Estimates for ideal, clean interfaces

film of rhombohedral AgInO2(01-12) on PbFCl-type BaHBr(001) | ML-predicted r2SCAN+rVV10 | interfacial work of separation 0.5 J m⁻²
film of cubic Fe(110) on tetragonal Hf2Ge(112) | ML-predicted r2SCAN+rVV10 | interfacial work of separation 3.8 J m⁻²
Ce(111)/WSi-terminated W5Si3(110) stack | ML-predicted r2SCAN+rVV10 (remark: this method has passed no lab check, and failed one on pairs that react) | interfacial work of separation 3.5 J m⁻²
I4/mcm Mo5Si3(110) on Imm2 Cu2GeTe3(010) | ML-predicted r2SCAN+rVV10 | interfacial work of separation 2.3 J m⁻²
P-31m Ta2N(10-10) on Pnma FeB(001) | ML-predicted r2SCAN+rVV10 | interfacial work of separation 3.9 J m⁻²
film of NaCl-type LaBi(100) on rhombohedral RbTmS2(0001) | ML-predicted r2SCAN+rVV10 (remark: this method failed a lab check: work of separation) | interfacial work of separation 0.2 J m⁻²
film of hexagonal BaAg5(0001) on β-W(100) | ML-predicted r2SCAN+rVV10 | interfacial work of separation 2.8 J m⁻²
film of tetragonal TiGa3(101) on orthorhombic BaGeO3(001) | ML-predicted r2SCAN+rVV10 (remark: this method failed a lab check: work of separation) | interfacial work of separation 0.8 J m⁻²